We used a machine-learned model to estimate what the named method would give for every value below; these are not calculations or measurements. Some random noise has been added.

As for the interface between tin(100) and rhenium diboride (11-20) (rhenium diboride type) containing zirconium at an areal density of 9.8 nm^-2 (remark: not checked against measurements), the relaxed separation work (lower of the values for leaving the impurity on the film or on the substrate) with surrogate DFT (r2SCAN) comes out at about 2.6 J/m².
The Eb (> 0 is attractive) for neutral defects that surrogate hybrid DFT (HSE06) assigns to Bi on Mg's site next to interstitial Li in MgO (Fm-3m) is 0.3 eV.
The relaxed work of separation obtained with surrogate r²SCAN+rVV10 for the cadmium(0001)/hafnium oxide (110) (polar orthorhombic hafnia structure) stack with an amount of carbon equivalent to 0.40 ML between the layers (remark: this method failed a lab check: a work of adhesion's change between two substrates) is about 1.0 J/m².
The surrogate hybrid DFT (HSE06) functional places the binding energy (positive if they attract) (between neutral defects) for a defect pair of scandium at the indium position and a vanadium interstitial in bixbyite In₂O₃ (Ia3̄) at 0.5 eV.
Density functional theory with surrogate hybrid DFT (HSE06) puts the complex binding energy (energy cost of separating the pair) for neutral pair from neutral constituents for the Sc_i-Se_O complex in rhombohedral LaAlO3 at about 0.9 eV.
Q: What is the surrogate DFT (r2SCAN) work of separation (relaxed separated slabs minus the joined interface, per unit area, with the impurity on its preferred side) for titanium nitride (001) deposited over an amount of oxygen equivalent to 1/4 ML on tantalum nitride (10-11) (ε-TaN structure) (remark: not checked against measurements)? A: 0.2 J/m².
Here the complex binding energy for neutral pair from neutral constituents (positive if bound) for the (Sn_Al + Li_Al) complex in B3 aluminum arsenide is given by surrogate hybrid DFT (HSE06) as 1.8 eV.
